| crystal | symmetry | system | functional | total energy change on exchanging the positions of two nearby atoms [eV] |
|---|---|---|---|---|
| Ni₂O₈Sn₃ | R-3m, No. 166 | Ni and Sn on each other's sites, charge: 0 | ML-r2SCAN+U | 0.92 |
| As₂Ge₄HfTi₂ | P4₂22, No. 93 | Ge and Ti on each other's sites, charge: 0 | ML-r2SCAN meta-GGA | 2.67 |